Crystal; Space group; Method; Remark; Result
Ca2ZnBi; Fm-3m; ML-r2SCAN+rVV10; without LO-TO splitting; highest zone-center phonon 185 cm⁻¹
amorphous Zr0.9Ge0.1O1.9/4H-SiC gate stack; -; ML-r2SCAN with hybrid band edges; "a learned potential made the glass; this method failed a lab check"; electron barrier 0.4 eV
CaZrO3/BaTiO3, pseudomorphic on LaAlO3(001); -; an ML model of a dielectric-dependent hybrid + spin-orbit coupling; this method failed a lab check; electron barrier from the first layer into the second -2.2 eV
a-Mg-Si-O-N (cation ratio Mg:Si = 59:41, N/(N+O) = 0.37); -; ML-HSE06; a learned potential made the glass; estimated gap with tail states 3.9 eV
a-HfTaScTiOx (Hf:Ta:Sc:Ti = 77:11:7:5); -; ML-r2SCAN+rVV10; a learned potential made the glass; formation energy -3.6 eV/atom
Bi2O2Te(101)/Mo(111) junction; -; ML-r2SCAN+rVV10; this method failed a lab check; work of separation 2.4 J/m²
hexagonal TiMn5Ni2AgS12; #186; ML-r2SCAN; -; phonon-limited resistivity at 300 K 140 μΩ cm
NaNbO3/La0.5Bi0.5Al0.25Sc0.75O3 on LaAl0.75Ga0.25O3(001); -; an ML model of a dielectric-dependent hybrid + spin-orbit coupling; this method failed a lab check; electron barrier from the first layer into the second 1.1 eV
β-AlGaO3/β-(Al0.375Ga0.625)2O3, pseudomorphic on β-AlIn0.25Ga0.75O3(010); -; an ML model of a dielectric-dependent hybrid + spin-orbit coupling; this method failed a lab check; hole barrier from the first layer into the second 0.0 eV
1L-HfSe2/Nb(110) interface; -; ML-r2SCAN+rVV10 with HSE06 band edges; this method failed a lab check; electron barrier 0.2 eV
Sr0.5Ca0.5SnO3/BaTiO3, pseudomorphic on Sr0.5Ca0.5SnO3(001); -; an ML model of a dielectric-dependent hybrid + spin-orbit coupling; this method failed a lab check; electron barrier from the first layer into the second -0.5 eV
orthorhombic HfPd4Au; #65; ML-r2SCAN; -; plasma frequency 4.5 eV